Surrogate-model predictions

We ran ML-estimated HSE06 on diffusing N interstitials in the -1 charge state in monoclinic ZrO2 and found that its migration barrier is 2.15 eV.

When interstitial Co next to interstitial N in m-HfO2 is calculated with surrogate HSE06, the binding energy with the Fermi level at the host's own trapped hole's level is -1.55 eV.

When Mo on C moving with a neighbouring V_C carrying total charge +3 in 3C-SiC is calculated with ML-estimated HSE06, the rate-limiting migration barrier is 5.99 eV.

We ran ML-HSE06 on a complex of an O vacancy and a C interstitial in β-Ga2O3 and found that its binding energy associated with v_O(+2) + C_i(+1) → v_O–C_i(+3) is -0.2 eV.

When Al occupying one Si site with one Zr atom in place of a host Si atom as its nearest neighbour in silicon is calculated with estimated HSE06, the defect-pair binding energy for Al_Si(-1) + Zr_Si(0) + h⁺ → Al_Si–Zr_Si(0) is 0.4 eV.